Learned estimates of DFT results for real and hypothetical materials (not simulated directly).

At the ML-RPBE level, the (11-22) surface of Zr5AgIn3 (P63/mcm) shows a DFT-RPBE adsorption energy E_ads of S of -3.24 eV.
According to an ML model of the study of adsorption in HSE06 (starting from r2SCAN's structures), the (01-12) surface of Sr3Pt2O9 (R-3c) has a hybrid-DFT (HSE06) adsorption energy for *N of 1.72 eV.
At the ML-RPBE level, the (210) surface of MgGaAlS4 (I-4) shows a DFT-RPBE adsorption energy E_ads of O of 1.01 eV.
According to ML-RPBE, the (001) facet of SmRh3Ge (samarium rhodium germanide) (P4mm) has a DFT-RPBE adsorption energy E_ads of O of -0.29 eV.